Approximate values from a learned model for real and hypothetical materials.

- C$_{17}$H$_{11}$N$_{3}$ [P$\bar{1}$, #2], T = 300 K: ML-r²SCAN+rVV10 κ$_{L}$ (isotopically pure) 2.12 W/m·K
- YZrSi$_{4}$ [Amm2, #38]: ML-DFT (r2SCAN) B$_{0}$ 107 GPa
- orthorhombic Ni$_{2}$Si (001) contact to cubic Sc$_{2}$O$_{3}$ (110): ML-r²SCAN+rVV10 with HSE06 band edges (remark: this method failed a lab check) Schottky barrier height for electrons 1.81 eV
- Hf$_{4}$ZrSn$_{9}$Ge$_{2}$O$_{32}$ [C2, #5], scandium substituting for zirconium: ML-hybrid DFT (HSE06) (remark: further charges may be stable) E(0/−1) - E$_{VBM}$ 0.72 eV
- Hf in Cu at 650 K: ML-DFT (r2SCAN) Gibbs energy of GB segregation -0.84 eV
- Ni$_{4}$HfO(01$\bar{1}$5) [R$\bar{3}$m, #166]: ML-DFT (r2SCAN) surface formation energy 1.89 J m-2
- NdOBr (neodymium oxybromide) [P4/nmm, #129], scandium substituting for neodymium: ML-r²SCAN with HSE06 band edges (remark: further charges may be stable; 4f levels left out) E(0/−1) - E$_{VBM}$ 5.26 eV
- C11H15NO [P-1]: ML-r²SCAN+rVV10 hole mass 9.1 m₀
- Sb (0001) on top of Al$_{2}$O$_{3}$ (100) (β-gallia structure): ML-r²SCAN+rVV10 (remark: this method failed a lab check) interfacial cleavage energy 0.26 J m-2
- Ti (titanium) [P6$_{3}$/mmc, #194], dilute Sc dopant: ML-DFT (r2SCAN) heat of solution ΔH$_{sol}$ from the pure element 0.44 eV
- amorphous SiO2/HfO2 with an oxide layer of 75% B and 25% Nd: ML-DFT (r2SCAN) (remark: a learned potential made the glass; this method failed a lab check; the HfO2 is largely crystalline) shift in threshold voltage -0.312 V
- interface of SrZrO$_{3}$ with Ca$_{0.5}$Pb$_{0.5}$SnO$_{3}$ on SrSnO$_{3}$(001): an ML model of a dielectric-dependent hybrid + spin-orbit coupling (remark: this method failed a lab check) valence band offset E$_{v}$(first layer) − E$_{v}$(second layer) -1.19 eV
- NbRhP(100) [Pnma, #62]: ML-DFT (r2SCAN) vacuum work function 3.66 eV
- rhombohedral Sb$_{2}$Te$_{3}$ (0001)/monoclinic Ga$_{2}$O$_{3}$ (100) interface: ML-r²SCAN+rVV10 with HSE06 band edges valence band offset E$_{v}$(film) − E$_{v}$(substrate) 3.08 eV
- TiAl (101) on top of SiO$_{2}$ (101) (α-cristobalite structure): ML-r²SCAN+rVV10 with HSE06 band edges Schottky barrier height for electrons 3.28 eV
- La$_{3}$CuS$_{2}$ [Fddd, #70]: ML-DFT (r2SCAN) shear elastic modulus 30.6 GPa
- NaAg$_{3}$HfS$_{4}$(111) [P$\bar{4}$3m, #215]: ML-r²SCAN+rVV10 VBM depth below vacuum 4.82 eV
- Na$_{2}$Sr(SO$_{4}$)$_{2}$ [R$\bar{3}$m, #166]: ML-DFT (r2SCAN) predicted bandgap 6.60 eV
- HfB4 [P63/mmc], (10-10) surface: ML-r²SCAN+rVV10 surface formation energy 2.52 J m-2
- a-Hf$_{0.41}$Zr$_{0.37}$In$_{0.22}$O$_{1.89}$: ML-DFT (r2SCAN) (remark: a learned potential made the glass) static relative permittivity ε$_{r}$ 20.2
- I4/mmm MoSi2(101) on Fm-3m TbN(100): ML-r²SCAN+rVV10 with HSE06 band edges (remark: this method failed a lab check; 4f levels left out) Schottky barrier height for electrons -0.23 eV
- TiRh$_{3}$/CdS (10$\bar{1}$0) metal-semiconductor junction: ML-DFT (r2SCAN) interfacial energy 0.50 J m-2
- interface of In$_{0.125}$Al$_{0.125}$Ga$_{0.75}$As with In$_{0.9375}$Ga$_{0.0625}$P on InP(001): ML-HSE06 + spin-orbit coupling (remark: this method failed a lab check) valence band offset E$_{v}$(first layer) − E$_{v}$(second layer) 0.49 eV
- CsIn$_{2}$Al$_{2}$P$_{3}$S$_{2}$ [P$\bar{4}$m2, #115], neutral sulfur vacancy, μ_S at the S-rich limit: ML-r²SCAN+rVV10 E$_{form}$ 3.09 eV